Machine-learning estimates, not calculations

Compound  Functional  Remark  Ideal work of separation (W$_{sep}$) [J m⁻²]
VNi$_3$(101) [I4/mmm]/Cu$_2$HgGeS$_4$(110) [I$\bar{4}$2m] interface  ML-predicted r2SCAN+rVV10  this method failed a lab check: work of separation  3.27
PrMg(100) [Pm$\bar{3}$m]/MnPd(101) [P4/mmm] interface  ML-predicted r2SCAN+rVV10  -  2.83